Surrogate-model predictions for possibly hypothetical materials:

Nb4Mo2Ge5 in P-3
functional: ML-DFT (r2SCAN)
33 component of the elastic stiffness tensor in Voigt notation: 319 GPa

Y3CaZn3In2 in Amm2
functional: ML-DFT (r2SCAN)
33 component of the elastic stiffness tensor in Voigt notation: 95 GPa

tetragonal Ag₂FeSiSe₄ in I4̄2m, no. 121
functional: ML-r2SCAN and PBEsol+U
33 component of the elastic stiffness tensor in Voigt notation: 72 GPa

YZrAu4 in P4/mmm
functional: ML-DFT (r2SCAN)
33 component of the elastic stiffness tensor in Voigt notation: 237 GPa

trigonal magnesium phosphide in P3̄m1, no. 164
functional: ML-DFT (r2SCAN)
33 component of the elastic stiffness tensor in Voigt notation: 111 GPa

monoclinic Ti₄Mg₅Ga in C2/m, no. 12
functional: ML-DFT (r2SCAN)
33 component of the elastic stiffness tensor in Voigt notation: 126 GPa

tetragonal ZnBeSn₂As₄ in I4̄, no. 82
functional: ML-r2SCAN+rVV10 and r2SCAN
33 component of the elastic stiffness tensor in Voigt notation: 105 GPa

monoclinic Mn₁₅Si₈Ni₈Pd in C2, no. 5
functional: ML-DFT (r2SCAN)
33 component of the elastic stiffness tensor in Voigt notation: 245 GPa

trigonal Na₂Fe₂CrF₁₁ in P3₂, no. 145
functional: ML-r2SCAN+U
33 component of the elastic stiffness tensor in Voigt notation: 83 GPa

LiSb2Te2 in Cm
functional: ML-r2SCAN+rVV10
33 component of the elastic stiffness tensor in Voigt notation: 44 GPa

trigonal Ba₁₈Bi₃Sb₃C₄ in P3̄m1, no. 164
functional: ML-r2SCAN+rVV10
33 component of the elastic stiffness tensor in Voigt notation: 43 GPa

Nb2Au2AlTe in I-42d
functional: ML-DFT (r2SCAN)
33 component of the elastic stiffness tensor in Voigt notation: 168 GPa

Cu3Zn2 in C2/m
functional: ML-DFT (r2SCAN)
33 component of the elastic stiffness tensor in Voigt notation: 209 GPa

tetragonal VRhPt₁₄ in P4/mmm, no. 123
functional: ML-DFT (r2SCAN)
33 component of the elastic stiffness tensor in Voigt notation: 352 GPa

monoclinic Ba₆Hf₅Al₁₀Zn₉ in P2/c, no. 13
functional: ML-DFT (r2SCAN)
33 component of the elastic stiffness tensor in Voigt notation: 89 GPa

monoclinic La₄Ir₅Au₂ in P2/m, no. 10
functional: ML-DFT (r2SCAN)
33 component of the elastic stiffness tensor in Voigt notation: 167 GPa

FeHfPd2 in P4/mmm
functional: ML-DFT (r2SCAN)
33 component of the elastic stiffness tensor in Voigt notation: 262 GPa

monoclinic Ca₃CoRu in P2₁/m, no. 11
functional: ML-DFT (r2SCAN)
33 component of the elastic stiffness tensor in Voigt notation: 58 GPa

rhombohedral Y₇Co₁₀ in R3̄m, no. 166
functional: ML-DFT (r2SCAN)
33 component of the elastic stiffness tensor in Voigt notation: 140 GPa

rhombohedral CaMnO₂ in R3̄m, no. 166
functional: ML-r2SCAN+U
33 component of the elastic stiffness tensor in Voigt notation: 237 GPa

orthorhombic CaCdSeS₆ in Ibca, no. 73
functional: ML-r2SCAN+rVV10
33 component of the elastic stiffness tensor in Voigt notation: 65 GPa

SrNi5Ge6Se4S4 in I4/mmm
functional: ML-r2SCAN+rVV10
33 component of the elastic stiffness tensor in Voigt notation: 111 GPa

monoclinic Cs₃Na₃Sr₂IrF₁₄ in Cm, no. 8
functional: ML-PBEsol+U
33 component of the elastic stiffness tensor in Voigt notation: 62 GPa

monoclinic La₂AuGa in P2₁/m, no. 11
functional: ML-DFT (r2SCAN)
33 component of the elastic stiffness tensor in Voigt notation: 73 GPa